Estimated by a model fitted to DFT

Calculations on interstitial F diffusion in WS2 in P63/mmc (bulk 2H, charge +1) with ML-estimated HSE06 yield a hopping barrier for long-range diffusion of 1.56 eV.

With estimated HSE06, we obtain for the Fe_Si-Te_O complex in α-quartz SiO2 (remark: shallow levels aren't counted) a +3/+2 charge-state transition energy above the VBM of 0.2 eV.

With estimated HSE06, we obtain for interstitial K next to interstitial O in wurtzite GaN in P63mc (remark: shallow levels aren't counted) a +1/-1 thermodynamic level (from VBM) of 2.15 eV.

With estimated HSE06, we obtain for Al on Ge's site next to Fe on Ge's site in rutile GeO2 in P42/mnm (remark: shallow levels aren't counted) a ε(0/-1) above the valence band maximum of 1.16 eV.

With surrogate HSE06, we obtain for Co interstitial in the 0 charge state in ZrO2 in P42/nmc (tetragonal) a migration barrier of 1.28 eV.

Calculations on the Ni_Si-O_N pair in Si2N2O in Cmc21 with surrogate HSE06 (remark: shallow levels aren't counted) yield a ε(-1/-2) referenced to the valence band edge of 5.41 eV.

Calculations on Se_i in the +2 charge state in BN in F-43m (zinc-blende) with estimated r2SCAN yield a migration enthalpy of 3.24 eV.

Calculations on Cl at a site normally held by O paired with W occupying one Ga site at nearest-neighbour distance in beta-Ga2O3 in C2/m with ML-HSE06 (remark: shallow levels aren't counted) yield a +2/+1 ionization level above the VBM of 2.95 eV.

With ML-HSE06, we obtain for substitutional F on the O site next to substitutional Re on the Zn site in wurtzite ZnO in P63mc (remark: shallow levels aren't counted) a (+3/+2) level measured from the valence band maximum of 1.39 eV.

With estimated HSE06, we obtain for diffusion of interstitial vanadium in 3C-SiC in F-43m (net charge 0) a migration barrier of 2.59 eV.

With estimated HSE06, we obtain for a complex of the Au_Si substitutional defect and a single N atom replacing Si at nearest-neighbour separation in zinc-blende SiGe (an ordered alloy) (remark: shallow levels aren't counted) a transition level for -1/-2 relative to the VBM of 0.92 eV.

With surrogate HSE06, we obtain for substitutional Mg on the Ga site immediately neighbouring the F_P substitutional defect in cubic GaP (remark: shallow levels aren't counted) a E(0/-1) − E_VBM of 1.47 eV.

Calculations on the Sb_Ga-Zn_Ga pair in InGaZnO4 in P2/m (an ordered alloy) with surrogate HSE06 yield a fixed-charge binding energy for Sb_Ga(+2) + Zn_Ga(-1) → Sb_Ga–Zn_Ga(+1) of 0.85 eV.

Calculations on a single N atom replacing O adjacent to As substituting for Sr in tetragonal SrTiO3 with ML-HSE06 yield a binding energy (attraction positive) for As_Sr(+1) + N_O(+2) → As_Sr–N_O(+3) of 1.06 eV.

With surrogate HSE06, we obtain for a nearest-neighbor pair of zinc replacing a hafnium atom and substitutional tantalum on the silicon sublattice in hafnon (HfSiO4) (remark: shallow levels aren't counted) a -2/-3 thermodynamic level (from VBM) of 6.57 eV.

With estimated HSE06, we obtain for one Y atom in place of a host Cu atom adjacent to a single K interstitial in cuprite (Cu2O) a binding energy for all-neutral constituents of 0.15 eV.

Calculations on a nearest-neighbor pair of interstitial Co and a vacant O site in alpha-Al2O3 in R-3c with ML-estimated HSE06 yield a pair binding energy for a Fermi level at mid-gap of 1.34 eV.

With estimated HSE06, we obtain for a nearest-neighbor pair of the germanium vacancy and lanthanum at a germanium site in germanium (remark: shallow levels aren't counted) a 0/-1 thermodynamic level (from VBM) of 0.29 eV.

With ML-estimated HSE06, we obtain for the Cl_As-Cl_As pair in zinc-blende AlAs in F-43m a binding energy (Fermi level at mid-gap) of 0.11 eV.

With surrogate HSE06, we obtain for substitutional tungsten on the hafnium sublattice next to a C_i interstitial in baddeleyite-type HfO2 a pair binding energy for a Fermi level at the host's own trapped hole's level of -1.64 eV.

Calculations on a missing O atom beside a C atom occupying an O site in rhombohedral LaAlO3 in R-3c with ML-estimated HSE06 yield an energy lowering upon pairing, C_O(-2) + v_O(+1) → C_O–v_O(-1) of 0.74 eV.

Calculations on Al on Ti's site next to interstitial vanadium (V, which isn't a vacancy) in anatase TiO2 in I41/amd with ML-hybrid DFT (HSE06) yield a pairing energy for neutral pair from neutral constituents (positive = bound) of 3.04 eV.

With ML-HSE06, we obtain for the 1NN complex of an extra F atom between lattice sites with O at an interstitial site in diamond (remark: shallow levels aren't counted) a thermodynamic 0/-1 level above the valence band of 0.43 eV.

With ML-r2SCAN, we obtain for Be_int with charge +2 in zircon, ZrSiO4 a kinetic barrier to long-range diffusion of 0.37 eV.

Calculations on vacancy-mediated H_Co (V_Co partner) in CoSi2 (fluorite-type) with surrogate r2SCAN yield a diffusion barrier of 2.48 eV.

With ML-HSE06, we obtain for a Hf_Mg substitution next to an iodine atom occupying an oxygen site in MgO in Fm-3m (remark: shallow levels aren't counted) a transition level for +2/+1 relative to the VBM of 4.87 eV.

Calculations on the nearest-neighbour configuration of C on the S sublattice and the Ni interstitial in bulk 2H-MoS2 with ML-predicted HSE06 yield a binding energy (positive if they attract) (Fermi level at mid-gap) of 1.3 eV.

Calculations on As on Al's site next to Li on Al's site in wurtzite AlN with estimated HSE06 (remark: shallow levels aren't counted) yield a ε(0/-2) referenced to the valence band edge of 4.16 eV.

Calculations on Ti(i)^+1 in wurtzite BeO with estimated r2SCAN yield an activation energy for migration of 1.51 eV.

Calculations on hafnium at a cerium site next to titanium in place of one cerium atom in fluorite CeO2 with surrogate HSE06 yield a binding energy, neutral complex from neutral partners of 0.29 eV.

With ML-estimated HSE06, we obtain for a single N interstitial immediately neighbouring Mg on the Si sublattice in c-Si a binding energy (positive if they attract) (Fermi level at the valence band's top) of 1.78 eV.

With ML-predicted HSE06, we obtain for Ta on the Hf site beside Ta at a Hf site in HfZrO4 in Pc (an ordered alloy) a fixed-charge binding energy for Ta_Hf(+1) + Ta_Hf(+1) → Ta_Hf–Ta_Hf(+2) of 0.01 eV.